ordered ZnTe0.5S0.5 in P2/m, #10 by ML-HSE06 with spin-orbit coupling where it matters, over all directions → effective mass of electrons 0.195 m_e
CsTmMnS3 in Cmcm, #63 by ML-r²SCAN+rVV10 → effective mass of electrons 2.20 m_e
SrCaTh2Se6 in Cmmm by ML-DFT (r2SCAN) → effective mass of electrons 0.83 m_e
Ag3B10H15C5O12 in P21 by ML-r²SCAN+rVV10 → effective mass of electrons 1.46 m_e
Ca2MnNi2O5 in Immm, #71 by ML-DFT (r2SCAN) → effective mass of electrons 0.96 m_e
SrHgSe2 in Pmc21 by ML-r²SCAN+rVV10 → effective mass of electrons 0.211 m_e
ordered Sn0.5Ge0.5O in Pmc21, #26 by ML-r²SCAN, without spin-orbit coupling, over all directions → effective mass of electrons 0.43 m_e
SrTi2Cu3Si2O12 in P-1, #2 by ML-DFT (r2SCAN) → effective mass of electrons 10.8 m_e
Fr2CoCl6 in C2/m, #12 by ML-r²SCAN+U → effective mass of electrons 7.5 m_e
Ba3Y2H2O5 in Imm2, #44 by ML-DFT (r2SCAN) → effective mass of electrons 1.32 m_e
Sr2MnSnSe5 in Cmc21 by ML-r²SCAN+rVV10 → effective mass of electrons 0.262 m_e
LiAgMnI4 in I-4, #82 by ML-r²SCAN+U+rVV10 → effective mass of electrons 1.36 m_e
Li2Se in Pnma, #62 by ML-r²SCAN+rVV10 → effective mass of electrons 0.41 m_e
TbSc3Ge6Te12 in C2/m by ML-r²SCAN+rVV10 → effective mass of electrons 0.56 m_e
H38C26N2O5 in P-1 by ML-r²SCAN+rVV10 → effective mass of electrons 13.8 m_e
C14H15Ru3O3 in P-1, #2 by ML-r²SCAN+rVV10 → effective mass of electrons 10.4 m_e
HgZn2IrO6 in C2/c, #15 by ML-DFT (r2SCAN) → effective mass of electrons 3.2 m_e
KCl3O4 in P21/c by ML-DFT (r2SCAN) → effective mass of electrons 3.4 m_e
SmCa(SeO3)2Cl in P-1 by ML-r²SCAN+U → effective mass of electrons 2.54 m_e
CsK2Rh3F12 in R-3m, #166 by ML-DFT (r2SCAN) → effective mass of electrons 5.7 m_e
PbGa4NH5S2 in P-1 by ML-DFT (r2SCAN) → effective mass of electrons 0.56 m_e
RbTlGa2Cl8 in R-3, #148 by ML-r²SCAN+rVV10 → effective mass of electrons 0.75 m_e
ordered RbEuBr1.5Cl1.5 in P4/mbm, #127 by ML-r²SCAN+rVV10 → effective mass of electrons 0.48 m_e
C8H10Br2N6O2Zn in P-1, #2 by ML-r²SCAN+rVV10 → effective mass of electrons 8.3 m_e
FrRuCl6 in R-3m, #166 by ML-r²SCAN+rVV10 → effective mass of electrons 6.2 m_e
ScGeBO5 in P31 by ML-DFT (r2SCAN) → effective mass of electrons 1.29 m_e
Ra2ScAlO5 in Imma, #74 by ML-DFT (r2SCAN) → effective mass of electrons 0.57 m_e
Al6H16Br4N2Pb in P21/c, #14 by ML-r²SCAN+rVV10 → effective mass of electrons 0.96 m_e
BPS2Cl12 in C222, #21 by ML-r²SCAN+rVV10 → effective mass of electrons 5.1 m_e
KAg2PrI6 in C2, #5 by ML-r²SCAN+rVV10 → effective mass of electrons 1.19 m_e
BaCuCsF6 in C2, #5 by ML-DFT (r2SCAN) → effective mass of electrons 31 m_e
BaSb2Se4 in Cmcm, #63 by ML-r²SCAN+rVV10 → effective mass of electrons 0.192 m_e